Compound; Space group; Case; Theory; Remark; (0/−) defect level above the top of the valence band [eV]
TlPt2Se3; P-3m1; N on Se's site; ML-r2SCAN with HSE06 band edges; further charges may be stable; 0.62